Estimated by a model fitted to DFT

When bcc tantalum(110) grown on cubic Mo3Ge(111) is calculated with surrogate r2SCAN+rVV10, the work per unit area to separate the interface into two free surfaces is 4.66 J m⁻².
We ran surrogate r2SCAN+rVV10 on P4132 Ta3Al2C(100) on Pm-3m MgPd(100) and found that its work per unit area to separate the interface into two free surfaces is 4.36 J m⁻².